These calculated values have been blurred a little, so none is exact.

The charge-state transition level (-3/-4) under the CBM obtained with approximate HSE06 hybrid DFT for N on O's site next to a vacancy of Y in cubic Y2O3 (Ia-3) (remark: N_O–v_Y(-4) may not be converged) is 1.9 eV.
For P63mc InN(0001)A on Fm-3m Rb2TeCl6(111), we find the approximate r2SCAN+rVV10 with HSE06 band edges ΔEc (film relative to the substrate) to be about -1.9 eV.
Within the approximate r2SCAN+rVV10 with HSE06 band edges approximation, the ΔEv (film relative to the substrate) for the MnF2 (101)/LuPO4 (110) heterointerface takes the value about 0.99 eV.
Evaluating the change in electron Schottky barrier height for Se for Si in plane 3 (site 1, with 3 Ge and 1 Si as neighbours) at a contact of amorphous Ti0.33(Si,Ge)0.67 on Si0.5Ge0.5, sample 4 with approximate r2SCAN (VASP, relaxed, k points: 4) gives about -0.51 eV.
We consider the C_Si defect at film site 1 of Si/a-Ni0.50Si0.50 interface sample 3 (coordination environment: 1 Ni, 3 Si), for which the approximate r2SCAN (VASP, relaxed) dopant segregation energy referenced to the bulk is -0.30 eV.
For Ni3Ge (111)/Sr3V2O8 (0001) (remark: this method failed a lab check: work of separation), approximate r2SCAN+rVV10 gives the W_sep as 0.00 J/m^2.
[approximate r2SCAN meta-GGA] The W_sep (unrelaxed) for crystalline HfC on top of a-Al2O3, with 7 interfacial O atoms per nm² (remark: a learned potential made the glass) is 1.62 J/m^2.
Modelling the Al_Hf-Sc_Hf associate in m-hafnium oxide (remark: the host may rearrange around Al_Hf–Sc_Hf(0)) with approximate HSE06 hybrid DFT, one finds that the association energy (isolated defects minus complex) for (Al_Hf-Sc_Hf)^{0} from Al_Hf^{0} + Sc_Hf^{0} is about 1.4 eV.
Note that the approximate HSE06 hybrid DFT association energy (isolated defects minus complex) for neutral defects for the C_O-Li_i associate in quartz (silica) (No. 154) is about 3.98 eV.
The approximate HSE06 hybrid DFT functional places the energy change on moving the impurity from the main interface site to a substitutional site in the first germanium atomic layer for Zn_Ge at the GaAs/Ge(001) heterointerface (1.55×10¹⁴ per cm²) at about 0.0 eV.
For the 2D heterostructure ZrSe2/HfSeS (remark: this method failed a lab check: barrier for holes), the approximate r2SCAN+rVV10 with HSE06 band edges ΔEv (bottom layer relative to the top layer) is 0.0 eV.
In the approximate r2SCAN meta-GGA description of vacancy-mediated vanadium diffusion on the Pt sublattice in fcc platinum (remark: In r2SCAN the guest polarises the host, so that the supercell has 14 Bohr magnetons at the lowest form, and 4 at the saddle), the peak energy of the highest guest-atom jump is 1.55 eV.
Our approximate r2SCAN meta-GGA estimate of the three-dimensional migration energy for interstitial Ar (Ar_i) diffusion in zincblende zinc selenide (neutral) is 0.33 eV.
With exchange and correlation described by approximate PBE0, the charge-state transition level (+2/+1) referenced to the VBM for the Al_Si-Ti_Hf associate in hafnon (hafnium silicate) is 0.5 eV.
This section concerns the Nb_Zr-O_i associate in monoclinic zirconia (remark: Nb_Zr–O_i(-3) is lower with its parts further apart; the host may rearrange around Nb_Zr–O_i(-3)), whose association energy (isolated defects minus complex) for (Nb_Zr-O_i)^{-3} from Nb_Zr^{-1} + O_i^{-2} in approximate r2SCAN meta-GGA is about 0.20 eV.
The approximate r2SCAN+rVV10 number for the W_sep of I-42d ZnCN2(100) on C2/m MnPS3(001) is about 0.22 J/m^2.
We consider the F_O-Vac_Ge associate in rutile germanium dioxide (No. 136) (remark: the host may rearrange around F_O–v_Ge(0); F_O–v_Ge can rearrange into a lower defect), for which the approximate HSE06 hybrid DFT metastable charge-state transition level (0/-1) under the CBM is about 2.1 eV.
Based on approximate r2SCAN+rVV10 with HSE06 band edges, the ΔEc (film relative to the substrate) for the Cu2CdGeTe4 (001)/BaZrO3 (100) heterointerface is estimated at about -2.5 eV.
